ML-r2SCAN with HSE06 band edges predicts that arsenic incorporated on the silicon sublattice in Zn<sub>2</sub>SnSiP<sub>4</sub> (I-4, no. 82) (optimal growth conditions for forming the defect) (remark: further charges may be stable) has a defect formation energy E^f for a mid-gap Fermi level of 1.17 eV. ML-r2SCAN with HSE06 band edges predicts that O vacancy in Be2SrO3 (Immm) (in the growth that favours it most) (remark: further charges may be stable) has a defect formation energy E^f for a mid-gap Fermi level of 0.31 eV.